These calculated values have been blurred a little, so none is exact

crystal, symmetry, system, theory, remark, result
zinc-blende InP, F-43m, Cd on In's site next to Cd on In's site, approximate hybrid DFT (HSE06), -, binding energy (positive if they attract) (Cd_In(-1) + Cd_In(-1) → Cd_In–Cd_In(-2)) -0.39 eV
HfZrO4, Pc, "Ta on Hf's site next to a vacancy of Hf, an ordered alloy", approximate hybrid DFT (HSE06), the host may rearrange around Ta_Hf–v_Hf(+1); v_Hf(0) can rearrange into a lower defect; the host may rearrange around v_Hf(0); v_Hf can rearrange into a lower defect, binding energy (positive if they attract) (Ta_Hf(+1) + v_Hf(0) → Ta_Hf–v_Hf(+1)) -0.13 eV
β-Si3N4, P63/m, C on Si's site next to Hf on Si's site, approximate hybrid DFT (HSE06), some electrons of C_Si–Hf_Si(-4) may be the host's own; C_Si–Hf_Si(-4) may not be converged, transition level above valence band (-3/-4) 5.15 eV
hexagonal La2O3, P-3m1, F on O's site next to N on O's site, approximate hybrid DFT (HSE06), -, binding energy (positive if they attract) (F_O(-1) + N_O(-1) → F_O–N_O(-2)) 0.2 eV
zircon (ZrSiO4), -, V_O, approximate hybrid DFT (HSE06), -, transition level below conduction band (+2/0) 2.97 eV
monoclinic HfO2, P21/c, Mg on Hf's site next to W on Hf's site, approximate hybrid DFT (HSE06), -, transition level above valence band (-2/-3) 5.54 eV
4H-silicon carbide, -, As_Si-Ge_Si complex, approximate hybrid DFT (HSE06), -, binding energy (positive if they attract) (As_Si(+1) + Ge_Si(0) → As_Si–Ge_Si(+1)) -0.22 eV
zincblende gallium(III) arsenide, "F-43m, no. 216", Be_Ga-Ga_As complex, approximate hybrid DFT (HSE06), -, binding energy (positive if they attract) (Be_Ga(-1) + Ga_As(+1) + h⁺ → Be_Ga–Ga_As(+1)) 0.25 eV
cuprite copper(I) oxide, "Pn-3m, no. 224", "interstitial antimony diffusion, +1 charge state", approximate hybrid DFT (HSE06), "The lowest form's or the saddle's largest moves, in the smaller cell and then in HSE06, add up to over 0.8 Å, so HSE06's value is less sure; In HSE06, in the smaller cell, the end of a hop relaxed to below the form that HSE06's barrier counts from, so that barrier may be too low by about 0.2 eV", migration barrier (in all three dimensions) 0.46 eV
wurtzite AlN, P63mc, C on N's site next to a vacancy of N, approximate hybrid DFT (HSE06), -, binding energy (positive if they attract) (Fermi level at the conduction band's bottom) -0.14 eV
diamond cubic silicon, -, Sb_Si-N_i complex, approximate hybrid DFT (HSE06), -, transition level above valence band (+2/+1) -0.08 eV
fcc nickel, "Fm-3m, no. 225", vacancy-mediated tin diffusion on the nickel sublattice, approximate DFT (r2SCAN), -, migration barrier (in all three dimensions) 1.62 eV
Y2O3, Ia-3, "Ga migration by the interstitial mechanism, bixbyite, charge +1", approximate DFT (r2SCAN), -, migration barrier (in all three dimensions) 0.76 eV
zincblende aluminum arsenide, "F-43m, no. 216", "vacancy-mediated phosphorus diffusion on the arsenic sublattice, +1 charge state", approximate hybrid DFT (HSE06), "The lowest form's or the saddle's largest moves, in the smaller cell and then in HSE06, add up to over 0.8 Å, so HSE06's value is less sure", migration barrier (in all three dimensions) 3 eV
zinc-blende CdTe, F-43m, Ag on Cd's site next to P on Te's site, approximate hybrid DFT (HSE06), -, transition level above valence band (-1/-2) 0.99 eV
diamond (carbon), -, O_C-S_C complex, approximate hybrid DFT (HSE06), O_C–S_C(0) has rearranged away from the named sites, binding energy (positive if they attract) (O_C(0) + S_C(0) → O_C–S_C(0)) 5.84 eV
α-Al2O3, R-3c, N on O's site next to a vacancy of O, approximate hybrid DFT (HSE06), -, binding energy (positive if they attract) (N_O(-1) + v_O(0) → N_O–v_O(-1)) 0.24 eV
wurtzite gallium(III) nitride, "P63mc, no. 186", Li_Ga-S_N complex, approximate hybrid DFT (HSE06), -, binding energy (positive if they attract) (Li_Ga(-2) + S_N(+1) → Li_Ga–S_N(-1)) 2.03 eV
wurtzite zinc(II) oxide, "P63mc, no. 186", "interstitial chromium diffusion, +3 charge state, unpaired electrons: 3", approximate DFT (r2SCAN), -, migration barrier (within the (0 0 1) plane) 1.24 eV
Y3Al5O12, Ia-3d, "W migration by the interstitial mechanism, garnet, charge +2, unpaired electrons: 2", approximate hybrid DFT (HSE06), -, migration barrier (in all three dimensions) 1.18 eV
baddeleyite (zirconium dioxide), -, Sr_Zr-Sr_Zr complex, approximate hybrid DFT (HSE06), the host may rearrange around Sr_Zr–Sr_Zr(-2); the host may rearrange around Sr_Zr(0), binding energy (positive if they attract) (Sr_Zr(-2) + Sr_Zr(0) → Sr_Zr–Sr_Zr(-2)) 0.87 eV
rutile titania, "P42/mnm, no. 136", "interstitial manganese diffusion, +3 charge state, unpaired electrons: 4", approximate DFT (r2SCAN), -, migration barrier (along [0 0 1]) 0.92 eV
wurtzite beryllia, "P63mc, no. 186", "interstitial molybdenum diffusion, +2 charge state, unpaired electrons: 2", approximate DFT (r2SCAN), -, migration barrier (within the (0 0 1) plane) 1.35 eV
alpha-quartz silicon dioxide, "P3221, no. 154", Ga_Si-Mg_Si complex, approximate hybrid DFT (HSE06), -, transition level above valence band (0/-1) 2.51 eV